Properties predicted by machine learning for real and hypothetical materials (not first-principles results)

A neutral vacant Se site (Va_Se) in thallium(III) selenide (Tl2Se3) [Pccn] (Se-rich limit) was studied in ML-DFT (r2SCAN), where its formation energy equals 0.61 eV. Within ML-DFT (r2SCAN), K4RbAlSb2 [Ibam] is found to have a predicted band gap of 0.12 eV. AlAs0.375Sb0.625/In0.4375Al0.1875Ga0.375As grown on InP(001) was studied in ML-HSE06+SOC (remark: this method failed a lab check), where its hole barrier from the first layer into the second equals 0.22 eV. A vacant O site (Va_O) in Cs5Y5Mn4Cu6I20O5 [P1] was studied in ML-r2SCAN with HSE06 band edges (remark: further charges may be stable), where its transition level above valence band (+1/0) equals 0.97 eV. Within ML-r2SCAN+rVV10, AuErSb [Pmn2_1] (remark: 4f levels left out) is found to have a predicted band gap of 0.00 eV. Within ML-DFT (r2SCAN), Cu3InO3 [C2/c] is found to have a phonon-limited resistivity at 300 K of 44.7 μΩ cm. protactinium (110) [I4/mmm]/trinickel boride (010) [Pnma] was studied in ML-r2SCAN+rVV10 (remark: this method failed a lab check), where its work of separation equals 5.07 J/m². Within ML-DFT (r2SCAN), Mg3Ir2O7 [I4/mmm] is found to have a bulk modulus of 194 GPa. amorphous Ga27Te73 was studied in ML-r2SCAN+D3 (remark: a learned potential made the glass), where its predicted gap without tail states equals 1.03 eV. amorphous (Nb2O5)0.449(TeO2)0.551 was studied in ML-r2SCAN+rVV10 (remark: a learned potential made the glass), where its formation energy equals -2.24 eV/atom. The (0001) face of Eu4VBi2IrO12 [P6_3/mmc] was studied in ML-DFT (r2SCAN), where its work function equals 3.68 eV. Y2Zr3Sc3Rh2 [Pmmn] was studied in ML-DFT-PBEsol, where its predicted band gap equals 0.00 eV.